Approximate values from a learned model for materials that may not exist.

* Sc4CuIn (P4/mmm): ML-r2SCAN cohesive energy 3.98 eV/atom
* YNb2C3 (P6_3/mmc): ML-r2SCAN cohesive energy 7.21 eV/atom
* Th4MgScFePt (Pm): ML-r2SCAN cohesive energy 5.21 eV/atom
* Mg5Rh (Pnma): ML-r2SCAN cohesive energy 2.52 eV/atom
* Ca2GdTaO6 (P21/c): ML-r²SCAN+rVV10 cohesive energy 6.88 eV/atom
* VS (Fm-3m): ML-r2SCAN cohesive energy 5.00 eV/atom
* Ti6Ga2C3Bi2 (P-3m1): ML-r²SCAN+rVV10 cohesive energy 5.63 eV/atom
* Mn3PdIn3Ge2 (P-62m): ML-r2SCAN cohesive energy 3.28 eV/atom
* GdB2OsW2 (Pbam): ML-r2SCAN cohesive energy 7.15 eV/atom
* Yb4Ti4Re3Os3Rh2 (R3): ML-r2SCAN cohesive energy 5.90 eV/atom
* Pd2Ir2S5 (Pna2_1): ML-r²SCAN+rVV10 cohesive energy 4.84 eV/atom
* Ga7Zn2Al3 (P2/m): ML-r2SCAN cohesive energy 2.69 eV/atom
* Ca3Ag4V4 (C2/m): ML-r2SCAN cohesive energy 3.34 eV/atom
* Hf2Th2BSb3 (R-3m): ML-r2SCAN cohesive energy 5.61 eV/atom
* K4Sr4Bi4HfSn3O24 (I4mm): ML-r2SCAN cohesive energy 4.65 eV/atom
* MgPd2Ga (Cmcm): ML-r2SCAN cohesive energy 3.89 eV/atom